A fitted model's guesses for real and hypothetical materials (not first-principles results)

Q: What does ML-r²SCAN+rVV10 with HSE06 band edges give for the aluminum nitride (101̄0) (wurtzite type)–palladium(001) interface?
A: The electron barrier is 3.61 eV.

Q: What does ML-r²SCAN+rVV10 with HSE06 band edges give for Al3Sc(111) on BaO(001) (rock salt structure)?
A: The electron barrier is 0.38 eV.

Q: What does ML-r²SCAN+rVV10 with HSE06 band edges give for Ni(111) on LiTaO3(11−20) (lithium niobate structure)?
A: The electron barrier is 1.56 eV.

Q: What does ML-r²SCAN+rVV10 with HSE06 band edges give for the yttrium orthoaluminate (001) (orthorhombic perovskite type)–silver(001) interface?
A: The electron barrier is 3.55 eV.

Task: estimate the ML-r²SCAN+rVV10 with HSE06 band edges result for Li(110) on TiO2(100) (rutile structure).
Answer: electron barrier 0.23 eV

Q: What does ML-r²SCAN+rVV10 with HSE06 band edges give for the YLF(101) (scheelite type)–lead(001) interface?
A: The electron barrier is 3.87 eV.

Task: estimate the ML-r²SCAN+rVV10 with HSE06 band edges result for Pt3Sn(111) on TiO2(101) (rutile structure).
Answer: electron barrier 0.62 eV

Q: What does ML-r²SCAN+rVV10 with HSE06 band edges give for Re(0001) on CeO2(111) (fluorite structure)?
A: The electron barrier is 0.75 eV.

Task: estimate the ML-r²SCAN+rVV10 with HSE06 band edges result for the aluminum fluoride (112̄0) (rhombohedral trifluoride type)–gold(001) interface.
Answer: electron barrier 1.99 eV

Q: What does ML-r²SCAN+rVV10 with HSE06 band edges give for the tantalum pentoxide (110) (B-type pentoxide type)–nickel(001) interface?
A: The electron barrier is 1.72 eV.

Q: What does ML-r²SCAN+rVV10 with HSE06 band edges give for Al(001) on Sr2TiO4(001) (K2NiF4 structure)?
A: The electron barrier is -0.16 eV.

Q: What does ML-r²SCAN+rVV10 with HSE06 band edges give for the Sr-terminated strontium stannate (010) (orthorhombic perovskite type)–vanadium(110) interface?
A: The electron barrier is -0.22 eV.

Task: estimate the ML-r²SCAN+rVV10 with HSE06 band edges result for the potassium bromide (001) (rock salt type)–lanthanum(111) interface.
Answer: electron barrier 1.06 eV

Task: estimate the ML-r²SCAN+rVV10 with HSE06 band edges result for the lithium aluminate (100) (γ-LiAlO2 type)–platinum(001) interface.
Answer: electron barrier 3.06 eV

Task: estimate the ML-r²SCAN+rVV10 with HSE06 band edges result for the strontium fluoride (111) (fluorite type)–CuZn(110) interface.
Answer: electron barrier 3.59 eV

Task: estimate the ML-r²SCAN+rVV10 with HSE06 band edges result for the K-terminated potassium magnesium fluoride (001) (cubic perovskite type)–nickel(001) interface.
Answer: electron barrier 5.58 eV

Q: What does ML-r²SCAN+rVV10 with HSE06 band edges give for the scandium phosphate (100) (zircon type)–lead(111) interface?
A: The electron barrier is 1.73 eV.

Task: estimate the ML-r²SCAN+rVV10 with HSE06 band edges result for the indium oxide (110) (bixbyite structure)–vanadium(110) interface.
Answer: electron barrier -0.62 eV

Q: What does ML-r²SCAN+rVV10 with HSE06 band edges give for CuPd(110) on LiAlO2(100) (γ-LiAlO2 structure)?
A: The electron barrier is 2.71 eV.

Task: estimate the ML-r²SCAN+rVV10 with HSE06 band edges result for the zirconia(210) (polar orthorhombic hafnia structure)–tungsten(110) interface.
Answer: electron barrier 1.70 eV

Q: What does ML-r²SCAN+rVV10 with HSE06 band edges give for CuZn(110) on BaF2(110) (fluorite structure)?
A: The electron barrier is 3.69 eV.

Task: estimate the ML-r²SCAN+rVV10 with HSE06 band edges result for the yttrium phosphate (100) (zircon type)–iridium(111) interface.
Answer: electron barrier 4.24 eV

Q: What does ML-r²SCAN+rVV10 with HSE06 band edges give for the lithium fluoride (001) (rock salt type)–palladium(001) interface?
A: The electron barrier is 6.48 eV.

Q: What does ML-r²SCAN+rVV10 with HSE06 band edges give for the cuprous oxide (111) (cuprite type)–tungsten(110) interface?
A: The electron barrier is 1.02 eV.

Q: What does ML-r²SCAN+rVV10 with HSE06 band edges give for the yttrium tantalate (1̄11) (M′-fergusonite type)–platinum(001) interface?
A: The electron barrier is 2.59 eV.

Task: estimate the ML-r²SCAN+rVV10 with HSE06 band edges result for the germanium dioxide (0001) (quartz structure)–CuZn(110) interface.
Answer: electron barrier 0.50 eV

Task: estimate the ML-r²SCAN+rVV10 with HSE06 band edges result for Mg(0001) on KMgF3(110) (cubic perovskite structure).
Answer: electron barrier 2.35 eV

Task: estimate the ML-r²SCAN+rVV10 with HSE06 band edges result for the lead fluoride (111) (fluorite type)–cobalt(0001) interface.
Answer: electron barrier 2.32 eV

Q: What does ML-r²SCAN+rVV10 with HSE06 band edges give for Pd(001) on MgWO4(010) (wolframite structure)?
A: The electron barrier is 1.27 eV.

Task: estimate the ML-r²SCAN+rVV10 with HSE06 band edges result for the beryllium aluminate (100) (olivine type)–thallium(0001) interface.
Answer: electron barrier 4.76 eV

Task: estimate the ML-r²SCAN+rVV10 with HSE06 band edges result for the titanium dioxide (101) (anatase structure)–ruthenium(0001) interface.
Answer: electron barrier 0.27 eV

Task: estimate the ML-r²SCAN+rVV10 with HSE06 band edges result for the tungsten trioxide (001) (monoclinic tungsten trioxide type)–Cu₃Au(111) interface.
Answer: electron barrier 0.27 eV